Task: estimate the ML-DFT (r2SCAN) result for V2PdSi (space group P4/mmm).
Answer: imaginary part of the dielectric constant due to interband transitions at 1.25 eV 29.2

Task: estimate the ML-DFT (r2SCAN) result for IIr3 (space group Imm2).
Answer: imaginary part of the dielectric constant due to interband transitions at 1.25 eV 21.0

Q: What does ML-DFT (r2SCAN) give for Mo3V3C4 (space group Pbcn)?
A: The imaginary part of the dielectric constant due to interband transitions at 1.25 eV is 39.6.

Q: What does ML-DFT (r2SCAN) give for Ga2InAg6 (space group Immm)?
A: The imaginary part of the dielectric constant due to interband transitions at 1.25 eV is 33.3.

Q: What does ML-DFT (r2SCAN) give for Al3IrAu3Ge2 (space group P-62m)?
A: The imaginary part of the dielectric constant due to interband transitions at 1.25 eV is 34.5.

Task: estimate the ML-r2SCAN+rVV10 result for La6As2SeS3 (space group C2/m).
Answer: imaginary part of the dielectric constant due to interband transitions at 1.25 eV 0.89

Q: What does ML-DFT (r2SCAN) give for PtNb6Ti2 (space group C2/m)?
A: The imaginary part of the dielectric constant due to interband transitions at 1.25 eV is 45.6.

Q: What does ML-DFT (r2SCAN) give for Mn4ZnPd2 (space group R-3m)?
A: The imaginary part of the dielectric constant due to interband transitions at 1.25 eV is 24.0.

Task: estimate the ML-DFT (r2SCAN) result for GaPdSr2 (space group Amm2).
Answer: imaginary part of the dielectric constant due to interband transitions at 1.25 eV 17.6

Q: What does ML-DFT (r2SCAN) give for AuPd2Tl3Sc9Zr (space group Fm-3m)?
A: The imaginary part of the dielectric constant due to interband transitions at 1.25 eV is 28.6.

Q: What does ML-DFT (r2SCAN) give for AgSc6Sb2 (space group P-62m)?
A: The imaginary part of the dielectric constant due to interband transitions at 1.25 eV is 22.3.

Q: What does ML-DFT (r2SCAN) give for Pt3Ru2CdCr2Np (space group Pmma)?
A: The imaginary part of the dielectric constant due to interband transitions at 1.25 eV is 42.7.

Q: What does ML-DFT (r2SCAN) give for Ru10PdScMg12 (space group P-31m)?
A: The imaginary part of the dielectric constant due to interband transitions at 1.25 eV is 24.8.

Task: estimate the ML-DFT (r2SCAN) result for Al3IrAu2Sc2 (space group Cm).
Answer: imaginary part of the dielectric constant due to interband transitions at 1.25 eV 25.7

Q: What does ML-DFT (r2SCAN) give for Ca3Zr2Bi3 (space group Pm)?
A: The imaginary part of the dielectric constant due to interband transitions at 1.25 eV is 13.7.

Q: What does ML-r2SCAN+rVV10 give for UCd2F5 (space group I4/mmm)?
A: The imaginary part of the dielectric constant due to interband transitions at 1.25 eV is 0.315.

Q: What does ML-DFT (r2SCAN) give for Ag2Au4Sc3 (space group R-3)?
A: The imaginary part of the dielectric constant due to interband transitions at 1.25 eV is 26.4.

Q: What does ML-DFT (r2SCAN) give for Rh2PtSb6 (space group P-31m)?
A: The imaginary part of the dielectric constant due to interband transitions at 1.25 eV is 21.2.

Task: estimate the ML-DFT (r2SCAN) result for Ga4RuLa2 (space group Amm2).
Answer: imaginary part of the dielectric constant due to interband transitions at 1.25 eV 29.1

Task: estimate the ML-DFT (r2SCAN) result for Pd2NiB (space group P6222).
Answer: imaginary part of the dielectric constant due to interband transitions at 1.25 eV 31.1

Q: What does ML-DFT (r2SCAN) give for Ga2ZnSr (space group Cmcm)?
A: The imaginary part of the dielectric constant due to interband transitions at 1.25 eV is 22.5.

Task: estimate the ML-DFT (r2SCAN) result for MgCr4Fe2GeC (space group P4/mmm).
Answer: imaginary part of the dielectric constant due to interband transitions at 1.25 eV 30.1

Task: estimate the ML-DFT (r2SCAN) result for RhTi3Ge2 (space group P63/mmc).
Answer: imaginary part of the dielectric constant due to interband transitions at 1.25 eV 32.0

Q: What does ML-DFT (r2SCAN) give for Fe5Pt2 (space group R-3m)?
A: The imaginary part of the dielectric constant due to interband transitions at 1.25 eV is 25.3.

Task: estimate the ML-DFT (r2SCAN) result for GaRhMnCr (space group F-43m).
Answer: imaginary part of the dielectric constant due to interband transitions at 1.25 eV 15.5

Task: estimate the ML-DFT (r2SCAN) result for Ir2MnSc3 (space group Cmmm).
Answer: imaginary part of the dielectric constant due to interband transitions at 1.25 eV 31.1

Task: estimate the ML-r2SCAN+rVV10 result for Sn4Pd3RhBa2 (space group P-4m2).
Answer: imaginary part of the dielectric constant due to interband transitions at 1.25 eV 24.3

Q: What does ML-DFT (r2SCAN) give for Al2Pd3S2 (space group P63/mmc)?
A: The imaginary part of the dielectric constant due to interband transitions at 1.25 eV is 16.6.

Q: What does ML-DFT (r2SCAN) give for Hf3Ga2Ge2 (space group C2/m)?
A: The imaginary part of the dielectric constant due to interband transitions at 1.25 eV is 27.2.

Q: What does ML-DFT (r2SCAN) give for CoGa4Y8Si9Ge2 (space group I4/mmm)?
A: The imaginary part of the dielectric constant due to interband transitions at 1.25 eV is 29.2.

Task: estimate the ML-DFT (r2SCAN) result for Al11RhY (space group C2/m).
Answer: imaginary part of the dielectric constant due to interband transitions at 1.25 eV 56.4

Task: estimate the ML-DFT (r2SCAN) result for MoVB3 (space group Cmcm).
Answer: imaginary part of the dielectric constant due to interband transitions at 1.25 eV 42.9